Output of a DFT surrogate (not first-principles results):

[an ML model of a dielectric-dependent hybrid + SOC] interface of β-(AlxGa1−x)2O3 (x = 0.625) with β-(AlxGa1−x)2O3 (x = 0.75), pseudomorphic on β-Ga2O3(001) (remark: this method failed a lab check): barrier height for holes going from the first layer to the second layer = 0.09 eV
[an ML model of a dielectric-dependent hybrid + SOC] interface of β-AlxIn1−xGaO3 (x = 0.75) with β-(AlxGa1−x)2O3 (x = 0.625), pseudomorphic on β-Ga2O3(001) (remark: this method failed a lab check): barrier height for holes going from the first layer to the second layer = 0.16 eV
[an ML model of a dielectric-dependent hybrid + SOC] interface of CaSnO3 with CaHfxGe1−xO3 (x = 0.75), pseudomorphic on SrTiO3(001) (remark: this method failed a lab check): barrier height for holes going from the first layer to the second layer = -0.42 eV
[an ML model of a dielectric-dependent hybrid + SOC] interface of β-Al0.75In0.5Ga0.75O3 with β-(AlxGa1−x)2O3 (x = 0.375), pseudomorphic on β-Al1.25Ga0.75O3(010) (remark: this method failed a lab check): barrier height for holes going from the first layer to the second layer = 0.12 eV
[an ML model of a dielectric-dependent hybrid + SOC] PbTiO3/Sr0.5Pb0.5Sn0.5Ti0.5O3 on KNbO3(001) (remark: this method failed a lab check): barrier height for holes going from the first layer to the second layer = 0.30 eV
[an ML model of a dielectric-dependent hybrid + SOC] PbZr0.5Ge0.5O3/K0.5Na0.5NbO3 on KNbO3(001) (remark: this method failed a lab check): barrier height for holes going from the first layer to the second layer = 0.66 eV
[an ML model of a dielectric-dependent hybrid + SOC] interface of β-Al0.25In0.25Ga1.5O3 with β-AlGaO3, pseudomorphic on β-Al0.75Ga1.25O3(010) (remark: this method failed a lab check): barrier height for holes going from the first layer to the second layer = 0.06 eV
[an ML model of a dielectric-dependent hybrid + SOC] interface of β-Al1.25In0.5Ga0.25O3 with β-(AlxIn1−x)2O3 (x = 0.75), pseudomorphic on β-In0.25Ga1.75O3(010) (remark: this method failed a lab check): barrier height for holes going from the first layer to the second layer = 0.07 eV
[an ML model of a dielectric-dependent hybrid + SOC] interface of YScO3 with SrxPb1−xZrO3 (x = 0.5), pseudomorphic on GdScO3(001) (remark: this method failed a lab check): barrier height for holes going from the first layer to the second layer = -0.81 eV
[an ML model of a dielectric-dependent hybrid + SOC] interface of LaGaO3 with LaScO3, pseudomorphic on KTaO3(001) (remark: this method failed a lab check): barrier height for holes going from the first layer to the second layer = -0.03 eV
[an ML model of a dielectric-dependent hybrid + SOC] interface of BaxCa1−xHfO3 (x = 0.5) with SrHfO3, pseudomorphic on Ba0.5Ca0.5HfO3(001) (remark: this method failed a lab check): barrier height for holes going from the first layer to the second layer = 0.02 eV
[an ML model of a dielectric-dependent hybrid + SOC] interface of BaZrxTi1−xO3 (x = 0.75) with BaxCa1−xZrO3 (x = 0.5), pseudomorphic on SrSnO3(001) (remark: this method failed a lab check): barrier height for holes going from the first layer to the second layer = 0.26 eV
[an ML model of a dielectric-dependent hybrid + SOC] interface of LaLuO3 with SrxPb1−xHfO3 (x = 0.5), pseudomorphic on SrHf0.75Ti0.25O3(001) (remark: this method failed a lab check): barrier height for holes going from the first layer to the second layer = -0.29 eV
[an ML model of a dielectric-dependent hybrid + SOC] interface of CaSnO3 with YScxLu1−xO3 (x = 0.5), pseudomorphic on SrTiO3(001) (remark: this method failed a lab check): barrier height for holes going from the first layer to the second layer = -1.28 eV
[an ML model of a dielectric-dependent hybrid + SOC] interface of PbSnO3 with YLuO3, pseudomorphic on LaAl0.75Sc0.25O3(001) (remark: this method failed a lab check): barrier height for holes going from the first layer to the second layer = 0.05 eV
[an ML model of a dielectric-dependent hybrid + SOC] β-In0.5Ga1.5O3/β-In0.25Ga1.75O3 on β-In0.25Ga1.75O3(010) (remark: this method failed a lab check): barrier height for holes going from the first layer to the second layer = 0.05 eV
[an ML model of a dielectric-dependent hybrid + SOC] interface of β-Al0.25In0.5Ga1.25O3 with β-Al0.75In0.5Ga0.75O3, pseudomorphic on β-Ga2O3(010) (remark: this method failed a lab check): barrier height for holes going from the first layer to the second layer = 0.10 eV
[an ML model of a dielectric-dependent hybrid + SOC] BaHf0.75Ti0.25O3/SrHf0.5Sn0.5O3 on Ba0.5Sr0.5HfO3(001) (remark: this method failed a lab check): barrier height for holes going from the first layer to the second layer = 0.49 eV
[an ML model of a dielectric-dependent hybrid + SOC] interface of PbSnxTi1−xO3 (x = 0.5) with NaSbO3, pseudomorphic on GdScO3(001) (remark: this method failed a lab check): barrier height for holes going from the first layer to the second layer = 1.46 eV
[an ML model of a dielectric-dependent hybrid + SOC] PbTiO3/LaGa0.25Sc0.75O3 on Ba0.5Pb0.5TiO3(001) (remark: this method failed a lab check): barrier height for holes going from the first layer to the second layer = 1.07 eV
[an ML model of a dielectric-dependent hybrid + SOC] interface of KTaO3 with KNbxSb1−xO3 (x = 0.5), pseudomorphic on SrTiO3(001) (remark: this method failed a lab check): barrier height for holes going from the first layer to the second layer = 0.25 eV
[an ML model of a dielectric-dependent hybrid + SOC] KTaO3/BaSn0.25Ge0.75O3 on BiScO3(001) (remark: this method failed a lab check): barrier height for holes going from the first layer to the second layer = -0.19 eV
[an ML model of a dielectric-dependent hybrid + SOC] PbTiO3/Ca0.5Pb0.5Hf0.25Ge0.75O3 on LaInO3(001) (remark: this method failed a lab check): barrier height for holes going from the first layer to the second layer = 0.20 eV
[an ML model of a dielectric-dependent hybrid + SOC] interface of KTaxNb1−xO3 (x = 0.25) with PbHfO3, pseudomorphic on PbSnO3(001) (remark: this method failed a lab check): barrier height for holes going from the first layer to the second layer = -0.61 eV